We used a machine-learned model to estimate what the named method would give for every value below; these are not calculations or measurements. Some random noise has been added.

The estimated r2SCAN result for the work of adhesion (energy per area to part the interface into relaxed surfaces, leaving the impurity where the energy is lower) of Cu(111)/Ta-ended TaN(0001) (tungsten carbide structure) with a sheet density of 1.2e15 Mg atoms per cm² between film and substrate (remark: not checked against measurements) is 2.61 J/m².
In this work, the defect binding energy (pair and separate parts all uncharged, positive means bound) for In on the Ca sublattice in the first coordination shell of one Ni atom in an interstitial position in fluorite CaF2 at the estimated HSE06 level is about 1.1 eV.
For a system consisting of the Mg-on-Si substitution at the interface between ScSi (CrB type) and Si(111) (remark: an idealized interface), the estimated r2SCAN segregation energy (minimum dopant energy over interface sites minus its energy within the semiconductor) is -2.4 eV.
For the pair binding energy for Co occupying one Mo site as a nearest neighbour of an added F atom on top of the layer in monolayer MoSe2 (remark: all defects neutral), the estimated HSE06 value is 2.0 eV.
Modelling the 1NN complex of one Y atom in place of a host Si atom with one Ni atom in place of a host Si atom in 4H-SiC with estimated HSE06, one finds that the pair dissociation energy (energy needed to split the neutral pair into isolated neutral defects) is 0.7 eV.
